Estimates, from a fitted model

Columns: ML-estimated Debye temperature [K]; ML-estimated thermal conductivity κ [W/(m K)]; ML-estimated incompressibility [GPa]; ML-estimated highest zone-centre phonon frequency [meV]
Ca0.9Sr0.1C6 | 568 42 120 190
Y0.25N0.75Os2 | 320 16 330 70
LiTe2 | 195 3.5 27 30
Ho5Rh2Al | 182 2.5 73 30
Sr0.9K0.1Cu2O2 | 288 1.4 78 76
orthorhombic Pr5Pd2In4 (Pbam) | 208 5.4 62 21
Ta3Ge | 257 12 200 25
K2LiInP2 | 294 2.0 30 47